Output of a DFT surrogate (not calculations)

We ran ML-r²SCAN+rVV10 on amorphous Ta48Zr35Hf17 oxide (remark: a learned potential made the glass) and found that its energy of formation ΔEf is -3.35 eV atom⁻¹.

When CoMoRuSc4Sn (R-3m) is calculated with ML-DFT (r2SCAN), the bulk resistivity at room temperature is 32.4 μΩ·cm.

We ran ML-DFT (r2SCAN) on a-Mg0.59Si0.41O1.209N0.134 (remark: a learned potential made the glass) and found that its predicted gap with tail states is 3.52 eV.

When CrB-type TaB(101) with a CuZn(110) overlayer is calculated with ML-r²SCAN+rVV10 (remark: this method failed a lab check), the W_sep is 3.35 J/m^2.

When GaNi6Sc2 (R-3m) is calculated with ML-DFT (r2SCAN), the ωp is 3.17 eV.

We ran ML-DFT (r2SCAN) on a neutral Ba vacancy in BaV(FeO4)2 (C2/m) (Ba-rich) and found that its defect formation energy is 9.29 eV.

We ran ML-DFT (r2SCAN) on AlGeSbSn (P6/mmm) (remark: without LO-TO splitting) and found that its maximum zone-center phonon frequency (no LO-TO splitting) is 333 cm⁻¹.

We ran ML-hybrid DFT (HSE06) on Mn5Nb2O20SnSr5 (Pnna) and found that its predicted Eg is 1.10 eV.

We ran ML-RPBE on the (041) surface of CaZr2S4 (Cmcm) and found that its N adsorption energy (RPBE) is -0.38 eV.

When the (13-1) face of HoNdPbPd (C2) is calculated with ML-DFT (r2SCAN), the workfunction is 3.45 eV.

When AuBaTe (Pmma) is calculated with ML-r²SCAN and r²SCAN+rVV10, the optical dielectric constant is 10.4.

When a-(Y2O3)0.37(HfO2)0.63 is calculated with ML-r²SCAN+rVV10 (remark: a learned potential made the glass), the energy of formation ΔEf is -3.77 eV atom⁻¹.